Surrogate-model predictions

[ML-predicted r2SCAN+rVV10] CaCrO4(101) deposited on CaIn2P2(0001): work of separation = 0.86 J/m2
[ML-predicted r2SCAN+rVV10] Fm-3m HfB12(110) on F-43m TaRuSb(110) (remark: this method failed a lab check: work of separation): work of separation = 3.71 J/m2